ML-r²SCAN gives Ge and Zr on each other's sites in orthorhombic zirconium digermanide in Cmcm (charge: 0) an energy to exchange two nearby atoms of 3.40 eV. ML-r2SCAN+rVV10 predicts that As and Bi on each other's sites in monoclinic BiAs3S6 in P21/m (charge: 0) has an energy to exchange two nearby atoms of 0.14 eV.